Formula; Symmetry; Method; Electronic polarisability [Å³ per formula unit]
Mo1 N2 Zn1; P6₃mc; ML-HSE06; 7.8
Ca2 Na3 O6 Sb1; C2/m; ML-HSE06; 14.6
O5 Sc1 Ti2; Cc; ML-HSE06; 12.9
Nb2 O7 Tl6; P-1; ML-HSE06; 45.3
AsS; P-6m2; ML-r2SCAN and r2SCAN+rVV10; 7.7
Al4 Ba1 O12 Sb2; I4/m; ML-r2SCAN; 23.2
As3 K1 O12 Zr2; R-3; ML-HSE06; 27.2
Al2 Ba2 O5; Ima2; ML-r2SCAN; 14.0
C5 Cl4 Mn1 N2 O5; P2₁; ML-HSE06; 22.8
As1 Cd1 La1 O1; P4/nmm; ML-r2SCAN; 14.6
F6 Ga1 Li1 Zn1; P4₂nm; ML-r2SCAN; 6.66
Gd1 I1 Se1; Pmmn; ML-HSE06; 15.5
Ga1 Nb1 O5 Sr1; C2/c; ML-r2SCAN; 13.4
Ca1 Ge1 Hg1 Se4; Ama2; ML-HSE06; 29.4
Sb3 Se6 Tb1; P2₁/m; ML-r2SCAN+rVV10 and PBEsol+U; 55.5
Bi2TeS2; Cmc21; ML-HSE06; 29.2